Surrogate-model predictions

surrogate HSE06 hybrid DFT run on α-quartz GeO2 (P3121), B on Ge's site next to Si on O's site finished: association energy (isolated defects minus complex) for B_Ge[-1] + Si_O[-2] → (B_Ge–Si_O)[-3] = -0.68 eV
estimated HSE06 hybrid DFT run on zinc-blende CdTe (F-43m, no. 216), Y-for-Cd substitution complexed with an Ag-for-Cd substitution (YCd–AgCd) finished: association energy (isolated defects minus complex) for Fermi energy at the valence band edge = 0.14 eV
ML-predicted HSE06 hybrid DFT run on MgO (Fm-3m, no. 225), H in an interstitial position complexed with a Sr-for-Mg substitution (H_i–Sr_Mg) finished: association energy (isolated defects minus complex) for Fermi energy at the valence band edge = 0.01 eV
ML-HSE06 hybrid DFT run on rutile SnO2, F in an interstitial position complexed with a Ta-for-Sn substitution (F_i–Ta_Sn) finished: association energy (isolated defects minus complex) for Fermi energy at the conduction band edge = 0.77 eV
surrogate HSE06 hybrid DFT run on zinc-blende Si0.5Ge0.5, Ni in an interstitial position complexed with a Se-for-Si substitution (Ni_i–Se_Si), an ordered alloy finished: association energy (isolated defects minus complex) for Fermi energy at the conduction band edge = 0.3 eV
surrogate HSE06 hybrid DFT run on 4H-SiC, Mg-for-Si substitution complexed with a B-for-Si substitution (MgSi–BSi) finished: association energy (isolated defects minus complex) for B_Si[-1] + Mg_Si[-1] → (B_Si–Mg_Si)[-2] = -0.02 eV
ML-predicted r2SCAN meta-GGA run on fcc Ir, diffusion of Ir-site Au via Ir vacancies finished: migration barrier = 2.43 eV
surrogate r2SCAN meta-GGA run on bixbyite Y2O3, As interstitial migration, charge state +1 finished: migration barrier = 1.06 eV
ML-predicted HSE06 hybrid DFT run on diamond cubic Si (Fd-3m, no. 227), vanadium in an interstitial position complexed with O in an interstitial position finished: association energy (isolated defects minus complex) for O_i[0] + vanadium_i[+1] → (O_i–vanadium_i)[+1] = 0.79 eV
ML-estimated HSE06 hybrid DFT run on sapphire (Al2O3), Cu in an interstitial position complexed with a P-for-Al substitution (Cu_i–P_Al) finished: association energy (isolated defects minus complex) for P_Al[-2] + Cu_i[+1] → (P_Al–Cu_i)[-1] = 2.54 eV
ML-HSE06 hybrid DFT run on wurtzite GaN, P-for-N substitution complexed with a Hf-for-Ga substitution (PN–HfGa) finished: association energy (isolated defects minus complex) for Hf_Ga[+1] + P_N[0] → (Hf_Ga–P_N)[+1] = -0.22 eV
ML-estimated HSE06 hybrid DFT run on monoclinic Ga2O3, F in an interstitial position complexed with a Fe-for-Ga substitution (F_i–Fe_Ga) (remark: shallow levels aren't counted) finished: transition level ε(0/+1) measured from the VBM = 0.67 eV
estimated HSE06 hybrid DFT run on CaF2 (Fm-3m, no. 225), Cr in an interstitial position complexed with a C-for-Ca substitution (Cr_i–C_Ca) finished: association energy (isolated defects minus complex) for C_Ca[0] + Cr_i[+1] → (C_Ca–Cr_i)[+1] = 2.15 eV
estimated HSE06 hybrid DFT run on cubic diamond (C), H in an interstitial position complexed with a substitutional Br impurity (H_i–Br_C) finished: association energy (isolated defects minus complex) for neutral pair from neutral constituents = 2.87 eV
ML-estimated HSE06 hybrid DFT run on zinc-blende InP (F-43m), O on P's site next to a vacancy of P finished: association energy (isolated defects minus complex) for Fermi energy at the conduction band edge = 0.63 eV
ML-HSE06 hybrid DFT run on monoclinic ZrO2 (P2_1/c, no. 14), Zn-for-Zr substitution complexed with an As-for-O substitution (ZnZr–AsO) (remark: shallow levels aren't counted) finished: transition level ε(-3/-2) measured from the VBM = 3.14 eV
ML-predicted HSE06 hybrid DFT run on ordered Hf0.5Zr0.5O2 (Pc, no. 7), O-site vacancy complexed with an Al-for-Hf substitution (VO–AlHf), an ordered alloy finished: association energy (isolated defects minus complex) for Al_Hf[-1] + V_O[+1] → (Al_Hf–V_O)[0] = 0.72 eV
surrogate HSE06 hybrid DFT run on InGaZnO4 (P2/m), Ga on Zn's site next to W on In's site, an ordered alloy finished: association energy (isolated defects minus complex) for Ga_Zn[+1] + W_In[+1] → (Ga_Zn–W_In)[+2] = -0.35 eV
estimated HSE06 hybrid DFT run on ZnTe (F-43m), Re on Zn's site next to a vacancy of Te (remark: shallow levels aren't counted) finished: transition level ε(+2/+3) measured from the VBM = 0.27 eV
surrogate HSE06 hybrid DFT run on zinc-blende GaSb (F-43m, no. 216), vanadium in an interstitial position complexed with vanadium in an interstitial position finished: association energy (isolated defects minus complex) for neutral pair from neutral constituents = 0.83 eV
surrogate r2SCAN meta-GGA run on zinc-blende GaAs, Cu interstitial migration, charge state 0 finished: migration barrier = 0.32 eV
surrogate HSE06 hybrid DFT run on wurtzite AlN, N-site vacancy complexed with a Cl-for-N substitution (VN–ClN) (remark: shallow levels aren't counted) finished: transition level ε(+1/+2) measured from the VBM = 3.53 eV
ML-HSE06 hybrid DFT run on baddeleyite-type HfO2, Na-for-Hf substitution complexed with an Al-for-Hf substitution (NaHf–AlHf) (remark: shallow levels aren't counted) finished: transition level ε(-2/-1) measured from the VBM = 1.17 eV
surrogate r2SCAN meta-GGA run on bixbyite In2O3, Ni interstitial migration, charge state +3 finished: migration barrier = 1.13 eV
surrogate HSE06 hybrid DFT run on anatase (TiO2), W-for-Ti substitution complexed with a Sn-for-Ti substitution (WTi–SnTi) finished: association energy (isolated defects minus complex) for Sn_Ti[0] + W_Ti[0] → (Sn_Ti–W_Ti)[0] = -0.04 eV
ML-predicted HSE06 hybrid DFT run on 3C-GaP, H in an interstitial position complexed with a Sn-for-Ga substitution (H_i–Sn_Ga) finished: association energy (isolated defects minus complex) for Sn_Ga[+1] + H_i[+1] → (Sn_Ga–H_i)[+2] = -0.41 eV
ML-HSE06 hybrid DFT run on quartz (SiO2) (P3_221, no. 154), K-for-Si substitution complexed with a Ge-for-Si substitution (KSi–GeSi) (remark: shallow levels aren't counted) finished: transition level ε(-2/-1) measured from the VBM = 3.39 eV
estimated HSE06 hybrid DFT run on h-BN (P6_3/mmc, no. 194), vanadium in an interstitial position complexed with a Na-for-B substitution (remark: shallow levels aren't counted) finished: transition level ε(-1/0) measured from the VBM = 2.97 eV
estimated HSE06 hybrid DFT run on 2H-MoS2 (P63/mmc), Re on Mo's site next to Sb on Mo's site finished: association energy (isolated defects minus complex) for neutral pair from neutral constituents = 1.37 eV
surrogate r2SCAN meta-GGA run on Ta (Im-3m), F migration by the interstitial mechanism, bcc finished: migration barrier = 0.8 eV
surrogate HSE06 hybrid DFT run on CuAu-I ordered In0.5Ga0.5As, Te-for-As substitution complexed with a Sr-for-In substitution (TeAs–SrIn), an ordered alloy finished: association energy (isolated defects minus complex) for Sr_In[-1] + Te_As[+1] → (Sr_In–Te_As)[0] = 0.36 eV
ML-HSE06 hybrid DFT run on HfSiO4 (I41/amd), W on Hf's site next to interstitial K finished: association energy (isolated defects minus complex) for W_Hf[-1] + K_i[-1] → (W_Hf–K_i)[-2] = 2.12 eV